Estimated by a model fitted to DFT

When migration of the S_O–V_O pair in rhombohedral LiTaO₃ in R3c, #161 (neutral) is calculated with surrogate r²SCAN, the migration barrier is 3.41 eV. When Nb on Al's site next to Sn on Al's site in alpha-Al2O3 in R-3c is calculated with ML-predicted HSE, the binding energy of the complex (energy cost of separating the pair) for (Nb_Al–Sn_Al)⁻ formed from Nb_Al⁰ + Sn_Al⁻ is 0.78 eV. When a nearest-neighbor Oᵢ–Ga_Zr pair in monoclinic ZrO₂ in P2₁/c, #14 is calculated with estimated HSE, the binding energy of the complex (energy cost of separating the pair) for Fermi level at the conduction band minimum is 0.01 eV. When a nearest-neighbor Crᵢ–Coᵢ pair in zinc blende InP in F-43m, #216 is calculated with surrogate HSE, the binding energy of the complex (energy cost of separating the pair) for (Coᵢ–Crᵢ)³⁺ formed from Coᵢ⁺ + Crᵢ²⁺ is -0.36 eV. When a nearest-neighbor Sn_C–B_Si pair in 4H-SiC is calculated with estimated HSE (remark: shallow levels aren't counted), the transition level ε(-/0) measured from the VBM is 1.56 eV. When Pd hopping between interstitial positions in bixbyite Sc₂O₃ in Ia-3, #206 (+2 charge state) is calculated with ML-predicted r²SCAN, the migration barrier is 1.82 eV. We ran surrogate HSE on a nearest-neighbor Mnᵢ–Ga_Ge pair in alpha-Ge and found that its binding energy of the complex (energy cost of separating the pair) for Fermi level at the conduction band minimum is 0.38 eV. We ran ML-estimated HSE on a nearest-neighbor Hᵢ–Cl_As pair in zinc blende GaAs in F-43m, #216 and found that its binding energy of the complex (energy cost of separating the pair) for Fermi level in the middle of the gap is 1.13 eV. We ran ML-HSE on a nearest-neighbor Gaᵢ–Be_Ga pair in wurtzite GaN and found that its binding energy of the complex (energy cost of separating the pair) for (Be_Ga–Gaᵢ)²⁺ formed from Be_Ga⁻ + Gaᵢ³⁺ is 4.18 eV. When Nb on Si's site next to a vacancy of Zr in ZrSiO4 in I41/amd is calculated with ML-predicted HSE, the binding energy of the complex (energy cost of separating the pair) for neutral pair from neutral constituents is 4.25 eV. We ran ML-predicted HSE on P on Si's site next to Zr on Si's site in β-Si3N4 in P63/m and found that its binding energy of the complex (energy cost of separating the pair) for Fermi level in the middle of the gap is 0.28 eV. We ran ML-r²SCAN on Nb hopping between interstitial positions in cuprite Cu₂O in Pn-3m, #224 (+3 charge state) and found that its migration barrier is 1.07 eV.